Crystal, Space group, Method, Reflectance (650 nm) [%]
BaSc2Si8Ni4Ag6, "P4/mmm, no. 123", ML-DFT-r2SCAN, 53
Cu4Au5Sn2, C2/m, ML-DFT-r2SCAN, 74
Hf2GeSi3, C2221, ML-DFT-r2SCAN, 51
MnNi9Sc2, "P4/mmm, no. 123", ML-DFT-r2SCAN, 59
Cu5InTe4, "P-42m, no. 111", ML-r2SCAN+rVV10, 34
ScMg11Zn, "C2/m, no. 12", ML-DFT-r2SCAN, 79
Nb3Ir4In, "R-3m, no. 166", ML-DFT-r2SCAN, 55
AuNi8, "I4/mmm, no. 139", ML-DFT-r2SCAN, 70
Au4Ag3, "R-3, no. 148", ML-DFT-r2SCAN, 93
Zr2SbO2, Cmce, ML-DFT-r2SCAN, 39
Zr3Ir2AuAl3, "P-62m, no. 189", ML-DFT-r2SCAN, 57
Sc5Fe4As3Pt6W, "P-42m, no. 111", ML-DFT-r2SCAN, 52
Y3Pt4N7, "C2/m, no. 12", ML-DFT-r2SCAN, 39
YAl2Ni35Pt42, "P1, no. 1", ML-DFT-r2SCAN, 68
Dy2Fe15Al2, "R-3m, no. 166", ML-DFT-r2SCAN, 57
LaCoAlC, P4/nmm, ML-DFT-r2SCAN, 53
TaCu5Pt5Rh, Amm2, ML-DFT-r2SCAN, 63
ScCaPdGe, "F-43m, no. 216", ML-DFT-r2SCAN, 44
Ba2MnAlFe3Ir7, "P-4m2, no. 115", ML-DFT-r2SCAN, 57
LaAgAu, "Imm2, no. 44", ML-DFT-r2SCAN, 64
Sn4(PO4)3, "P4/mmm, no. 123", ML-DFT-r2SCAN, 13
CaAu8Ga3, "P3m1, no. 156", ML-DFT-r2SCAN, 71
HfZr2Sb3, "Cmcm, no. 63", ML-DFT-r2SCAN, 50
NbPd2Pt, "Pmmn, no. 59", ML-DFT-r2SCAN, 57
Pd9AuSb2, "P4/mmm, no. 123", ML-DFT-r2SCAN, 65
Zr5In25Sn3Pt, "I4mm, no. 107", ML-DFT-r2SCAN, 69
Ba2Pt3InSi4, P-4m2, ML-DFT-r2SCAN, 53
Zr5Ge2P2, Cmce, ML-r2SCAN+rVV10, 49
LaPd2In, "P63/mmc, no. 194", ML-DFT-r2SCAN, 52
HfCo20Si3B8Au8, Pm, ML-DFT-r2SCAN, 56
TaZn5In7O, "I-4, no. 82", ML-DFT-r2SCAN, 70
Y2Sc3Zn2, "Cmmm, no. 65", ML-DFT-r2SCAN, 52